Machine-learning estimates for real and hypothetical materials (not calculations):

[ML-r²SCAN] Na2SO3 (Ima2): ωLO,max = 1078 cm⁻¹
[ML-r²SCAN] RaAgAs (I4₁md): non-SOC r2SCAN band gap = 0.42 eV
[ML-r²SCAN] AgAl₃As₂S₂ (P4₂/mmc): absolute infrared intensity of the most intense band = 1403 km/mol
[ML-r²SCAN+rVV10 shifted to the HSE06 gap] emplectite BiCuS₂: refractive index at 589 nm = 4.35